Crystal  Theory  Remark  Work of separation per unit area [J/m^2]
Pnma LaGaO<sub>3</sub>(110) covered by C2/c Nb<sub>2</sub>O<sub>5</sub>(001)  ML-r2SCAN+rVV10  this method failed a lab check  1.52
I4<sub>1</sub>/a BaWO<sub>4</sub>(001) covered by Pm-3m ScAl<sub>3</sub>(110)  ML-r2SCAN+rVV10  this method failed a lab check  1.12
P63/mmc InGaO3(11-20) on Fd-3m Ge(110)  ML-r2SCAN+rVV10  this method failed a lab check  1.47
Im-3m Fe(111) covered by R-3m PdCoO<sub>2</sub>(0001), fit 3  ML-r2SCAN+rVV10  this method failed a lab check  5.24
Fd-3m LaPt<sub>2</sub>(100) covered by Cmcm YGe<sub>3</sub>(010)  ML-r2SCAN+rVV10  this method failed a lab check  3.26
Pbcn Mo2C(010) on Pm-3m LaZn(111)  ML-r2SCAN+rVV10  this method failed a lab check  3.62
Fm-3m BaS(100) covered by Fm-3m Mg<sub>2</sub>Ge(111)  ML-r2SCAN+rVV10  this method failed a lab check  0.64
Pbca ZnAs(010) covered by P6<sub>3</sub>mc AlN(10-10)  ML-r2SCAN+rVV10  this method failed a lab check  1.33